Q: What does ML-r2SCAN+rVV10 give for Hg3I3BrCl2 in No. 9?
A: The cell volume per atom is 35.1 A^3/atom.

Q: What does ML-DFT (r2SCAN) give for Co3MnPd2 in P-3m1?
A: The cell volume per atom is 12.9 A^3/atom.